# Surrogate-model predictions for real and hypothetical materials (not calculations)

ML-r2SCAN+rVV10 gives Na5PS4I2 (Amm2) a shear modulus of 9 GPa.

ML-r2SCAN meta-GGA predicts that Na3AlO3 (C2/m) has a hole mass of 10 m_e.